Values estimated by a neural network for possibly hypothetical materials (not calculations):

ML-r²SCAN+rVV10 with HSE06 band edges run on Nd₂O₂S(0001)/InGaAs₂(100) [zincblende (110)] heterostructure (remark: 4f levels left out) finished: valence band offset E_v(Nd₂O₂S) − E_v(InGaAs₂) = -1.8 eV
ML-r2SCAN meta-GGA run on palladium, isolated Sn solute atom finished: heat of solution with respect to the pure elemental solute = -2.0 eV
ML-r²SCAN+rVV10 run on Sc₂OsZn(111) surface (space group Fm-3m) finished: surface formation energy = 1.9 J m⁻²
ML-r²SCAN+rVV10 run on MoCoP2 (space group Pnma) finished: E_form = -0.6 eV per atom
ML-r²SCAN+rVV10 run on Bi2K2O (space group Pbam), (210) surface finished: surface formation energy = 0.3 J m⁻²
ML-r2SCAN meta-GGA run on ScTc₂ (space group P6₃/mmc) finished: unscreened plasma frequency = 4.1 eV
ML-r2SCAN meta-GGA run on La3Al3Ag6Sb8 (space group P1) finished: ε_∞ (r2SCAN) = 20
ML-HSE06 hybrid DFT run on BaBi2ZnO5 (space group Pnma) finished: optical dielectric constant = 4.6